Rough figures, taken from calculations and perturbed at random

Substitutional Zr on the Hf site and the O_i defect side by side in monoclinic HfO2 (space group P21/c) was studied in approximate HSE06, where its E_B (neutral) equals -0.18 eV.
Within approximate HSE06, the 1NN complex of B substituting for Ga with In on the Ga sublattice in wurtzite GaN is found to have a binding energy of the neutral pair of -0.05 eV.